Calculated results with some random noise added

compound; system; theory; remark; binding energy (positive if they attract) (Mg_Hf(0) + Sr_Hf(0) → Mg_Hf–Sr_Hf(0)) [eV]
monoclinic HfO2; Sr-Mg pair (Sr_Hf–Mg_Hf); approximate hybrid DFT (HSE06); "the host may rearrange around Mg_Hf–Sr_Hf(0); the host may rearrange around Sr_Hf(0)"; 0.97